ML estimates (not simulated directly).

According to ML-evGW0, Hf5Mg2Cd3N10 in Fdd2 has a predicted band gap of 2.2 eV. At the ML-HSE level, monoclinic Li₄Br₅F₂NO₂ in P2₁/c, no. 14 shows a predicted band gap of 2.5 eV. According to ML-HSE, monoclinic Sr₇Ta₂O₁₂ in P2/c, no. 13 has a predicted band gap of 5.3 eV. At the ML-HSE level, hexagonal KLu₃F₁₀ in P6₃mc, no. 186 shows a predicted band gap of 9.3 eV.